A fitted model's guesses for possibly hypothetical materials:

| formula | space group | method | vib. free energy (100 K) [meV per atom] |
|---|---|---|---|
| GeTeS | Pmm2 | ML-r2SCAN+rVV10 | 25 |
| Al10 Ca6 Pt3 W3 | P6/mmm, no. 191 | ML-r2SCAN | 33 |
| Mg2Zn5Ag4Se7O2 | Cmc21 | ML-r2SCAN | 24 |
| SrB2C2 | P3112 | ML-r2SCAN | 111 |
| Cd1 Cl2 H8 N2 P6 | P2₁/m, no. 11 | ML-r2SCAN+rVV10 | 149 |
| GeO | P212121 | ML-r2SCAN | 50 |
| Al11 Ca1 Y5 Zn3 | Cmcm, no. 63 | ML-r2SCAN | 33 |
| Ca2 Ge2 Mn1 O7 | P4̄2₁m, no. 113 | ML-r2SCAN+U | 63 |
| ScNbAl3GaAu | Cm | ML-r2SCAN | 35 |
| Ca1 F12 Mg2 Sr1 Zn2 | P3̄1m, no. 162 | ML-r2SCAN+U | 47 |
| Ge2 Sc26 Se30 Y3 | Fm3̄m, no. 225 | ML-r2SCAN | 25 |
| O6 Sr3 W1 | P4/mbm, no. 127 | ML-r2SCAN | 53 |
| FeCo7Pt8 | P4/mmm | ML-r2SCAN | 25 |
| ZrSn7O16 | Immm | ML-r2SCAN | 70 |
| Ge1 O5 Y2 | Pnma, no. 62 | ML-r2SCAN | 66 |
| Ga1 La1 Se2 | P2₁/m, no. 11 | ML-r2SCAN+rVV10 | 16 |
| Cl1 Cs1 Mn2 O7 P2 | Pma2, no. 28 | ML-r2SCAN+U | 73 |
| InAsO4 | P21/c | ML-r2SCAN | 72 |
| Al1 In4 S8 | F4̄3m, no. 216 | ML-r2SCAN | 31 |
| La6 O10 | P2, no. 3 | ML-r2SCAN | 44 |
| Cr7 Sb16 Se28 Te10 | P4̄2m, no. 111 | ML-r2SCAN+rVV10 | 16 |
| Bi2 F8 Ga1 | C2/m, no. 12 | ML-r2SCAN | 37 |
| Mn1 O9 Sn3 Zr2 | P3̄m1, no. 164 | ML-r2SCAN+U | 52 |
| LaCrO3 | Pnma | ML-r2SCAN+U | 62 |
| In2 Ni2 O5 | Pnma, no. 62 | ML-r2SCAN | 60 |
| Ga3 Hf4 O14 Y1 | P1̄, no. 2 | ML-r2SCAN | 66 |
| SrNi2Al9 | I41/a | ML-r2SCAN | 39 |
| Au2 Bi1 Cr4 Sb1 Se9 | P4/nmm, no. 129 | ML-r2SCAN | 20 |
| Cr2 O8 Sc1 Tl1 | C2/m, no. 12 | ML-r2SCAN+U | 67 |
| LiAgCu2O4 | C2/m | ML-r2SCAN+U | 60 |
| Al5 Li1 S8 | F4̄3m, no. 216 | ML-r2SCAN | 51 |
| Sn2GeF6 | P-1 | ML-r2SCAN | 32 |